Surrogate-model predictions

Calculations on the cubic V3Sb(110)/rhombohedral BaGeF6(01-12) interface with ML-estimated r2SCAN+rVV10 (remark: this method failed a lab check: work of separation) yield a work of separation of 1.58 J/m².
With ML-estimated r2SCAN+rVV10, we obtain for Pm-3m Sc3InN(100) on I4/mmm Rb2CaH4(001) (remark: this method failed a lab check: work of separation) a work of separation of 0.74 J/m².
With ML-estimated r2SCAN+rVV10, we obtain for the fcc Ag(111)/NaCl-type ThGe(100) interface a work of separation of 1.8 J/m².
Calculations on P63/mmc Re(10-10) on Cmmm Ta5B6(010) with ML-estimated r2SCAN+rVV10 yield a work of separation of 6.45 J/m².
Calculations on the orthorhombic CaNb2O4(010)/rhombohedral CaPtF6(11-20) interface with ML-estimated r2SCAN+rVV10 yield a work of separation of 2.97 J/m².
With ML-estimated r2SCAN+rVV10, we obtain for I4/mmm TiGa3(001) on Pm-3n Nb3Sn(100) a work of separation of 3.36 J/m².
With ML-estimated r2SCAN+rVV10, we obtain for the monoclinic TaAs2(10-1)/fcc Ni(100) interface a work of separation of 2.99 J/m².
With ML-estimated r2SCAN+rVV10, we obtain for the cubic RuAl(100)/trigonal CaMg2As2(10-11) interface (remark: this method failed a lab check: work of separation) a work of separation of 2.61 J/m².
With ML-estimated r2SCAN+rVV10, we obtain for the cubic Ta3Al2C(110)/cubic Ca3SnO(110) interface (remark: this method failed a lab check: work of separation) a work of separation of 1.94 J/m².
With ML-estimated r2SCAN+rVV10, we obtain for TiAl(101) bonded to N-terminated Ti3AlN(001) (antiperovskite type) (remark: this method has passed no lab check, and failed one on pairs that react) a work of separation of 3.07 J/m².
Calculations on the tetragonal FePd(001)/hexagonal Mg(10-10) interface with ML-estimated r2SCAN+rVV10 yield a work of separation of 2.78 J/m².
Calculations on the tetragonal SrGa4(103)/bcc W(110) interface with ML-estimated r2SCAN+rVV10 yield a work of separation of 3.07 J/m².
With ML-estimated r2SCAN+rVV10, we obtain for the hexagonal Ti5Si3(10-10)/orthorhombic Fe3Al2Si4(010) interface a work of separation of 3.69 J/m².
Calculations on the hexagonal YGa2(10-11)/orthorhombic Ru2Si(001) interface with ML-estimated r2SCAN+rVV10 yield a work of separation of 3.31 J/m².
With ML-estimated r2SCAN+rVV10, we obtain for TiAl(101) bonded to MoC(10−11) (tungsten carbide type) (remark: this method has passed no lab check, and failed one on pairs that react) a work of separation of 3.77 J/m².
With ML-estimated r2SCAN+rVV10, we obtain for the C15 PrMg2(110)/chalcopyrite CuInTe2(110) interface (remark: this method failed a lab check: work of separation) a work of separation of 1.87 J/m².
Calculations on P-3m1 La2O3(01-11) on R-3m RbTmS2(0001) with ML-estimated r2SCAN+rVV10 yield a work of separation of 0.28 J/m².
With ML-estimated r2SCAN+rVV10, we obtain for the trigonal Ti3O(0001)/fcc Al(111) interface a work of separation of 3.64 J/m².
Calculations on Au(111) on WSi2(001) (molybdenum disilicide structure) with ML-estimated r2SCAN+rVV10 (remark: this method has passed no lab check, and failed one on pairs that react) yield a work of separation of 2.58 J/m².
Calculations on the orthorhombic TaVO5(100)/rhombohedral InSe(0001) interface with ML-estimated r2SCAN+rVV10 yield a work of separation of 0.15 J/m².
With ML-estimated r2SCAN+rVV10, we obtain for the hexagonal SrCuAs(10-10)/monoclinic As2Se3(010) interface a work of separation of 0.65 J/m².
With ML-estimated r2SCAN+rVV10, we obtain for the D03 LaMg3(110)/cubic Laves phase PrPt2(110) interface a work of separation of 2.92 J/m².
With ML-estimated r2SCAN+rVV10, we obtain for the tetragonal ZnGeAs2(110)/cubic Rb2O(110) interface a work of separation of 1.21 J/m².
With ML-estimated r2SCAN+rVV10, we obtain for the cubic ScPt3(100)/D03 LaMg3(100) interface a work of separation of 3.45 J/m².
Calculations on the hexagonal NbN(10-10)/cubic Co2MnSi(110) interface with ML-estimated r2SCAN+rVV10 yield a work of separation of 2.28 J/m².
With ML-estimated r2SCAN+rVV10, we obtain for I4/mcm Mo2B(001) on Pm-3m PaIr3(110) a work of separation of 5.39 J/m².
Calculations on P-3m1 PtS2(0001) on P63mc GaN(10-10) with ML-estimated r2SCAN+rVV10 yield a work of separation of 0.48 J/m².
With ML-estimated r2SCAN+rVV10, we obtain for Fm-3m AcH2(111) on Pm-3m LaAlO3(110) (remark: this method failed a lab check: work of separation) a work of separation of 1.19 J/m².
Calculations on Pa-3 PdAs2(100) on Fm-3m TbAs(100) with ML-estimated r2SCAN+rVV10 yield a work of separation of 1.31 J/m².
Calculations on the hexagonal Mo2GaC(10-10)/cubic PbTe(110) interface with ML-estimated r2SCAN+rVV10 (remark: this method failed a lab check: work of separation) yield a work of separation of 0.81 J/m².
With ML-estimated r2SCAN+rVV10, we obtain for the hexagonal NbB2(10-11)/rhombohedral LaCuO3(11-20) interface a work of separation of 3.1 J/m².
Calculations on the orthorhombic LaScO3(100)/orthorhombic BaTiO3(010) interface with ML-estimated r2SCAN+rVV10 yield a work of separation of 2.74 J/m².